Estimates, from a fitted model

Columns: ML-estimated modulus of compression [GPa]; ML-estimated volume per atom [Å³]; ML-estimated coefficient of thermal conductivity [W/(m K)]; ML-estimated Debye temperature θ_D [K]
Tm2ZnSe4 | 62 26.0 2.1 220
NaGe3BO8 | 80 11.63 2.6 480
K$_{2}$Mg$_{2}$W$_{3}$S$_{12}$ | 19 25.4 1.4 190
W$_{2}$MoO$_{7}$ | 210 12.02 6.1 440
Ca$_{3}$ScCoS$_{6}$ | 68 20.6 1.3 360
In0.3Yb0.7PO4 | 110 12.23 3.6 460
Lu2Pd2Sn | 100 20.5 20 210
Pt$_{2}$C$_{2}$ | 230 11.67 25 320
CaP$_{2}$Ge | 55 22.4 7.3 320
EuCr$_{4}$As$_{4}$Te | 70 19.44 3.0 260
Zn0.74Fe0.18Mg0.0112Ni0.0688Al1.99O4 (space group Fd-3m) | 210 9.50 7.4 750
NaBa2CaF7 | 59 16.04 1.7 340
YZnGe | 80 20.3 12 350
PI$_{5}$Cl$_{6}$ | 8 34.8 0.75 110
Pr$_{6}$Ni$_{23}$ | 130 14.55 21 310
Pb$_{2}$Mn$_{3}$O$_{8}$ | 110 12.51 2.4 340